Estimated by a model fitted to DFT

ML-predicted r²SCAN+rVV10 predicts that VRh3(110) on a Ta2C(01-11) substrate has a work of separation of 4.3 J/m².

ML-predicted r²SCAN+rVV10 predicts that Li(110) in contact with CuAl2-type Ta2Si(112) (remark: this method has passed no lab check, and failed one on pairs that react) has a work of separation of 2.1 J/m².

ML-predicted r²SCAN+rVV10 gives ScAlN2(110) [wurtzite (10-10)] on a RbBr(110) substrate a work of separation of 0.7 J/m².

ML-predicted r²SCAN+rVV10 predicts that Pb(001) in contact with Ca-terminated orthorhombic perovskite-type CaSnO3(010) (remark: this method failed a lab check: a work of adhesion's change between two substrates) has a work of separation of 0.4 J/m².

ML-predicted r²SCAN+rVV10 predicts that LaGa2(10-11) on a NiAs(10-10) substrate has a work of separation of 1.9 J/m².

ML-predicted r²SCAN+rVV10 gives PtCoO2(0001) on a BiOI(001) substrate (remark: this method failed a lab check: work of separation) a work of separation of 1.3 J/m².

ML-predicted r²SCAN+rVV10 gives ZrW2(100) on a Zn(0001) substrate a work of separation of 3.4 J/m².

ML-predicted r²SCAN+rVV10 predicts that YGa2(10-11) on an Al(110) substrate has a work of separation of 1.9 J/m².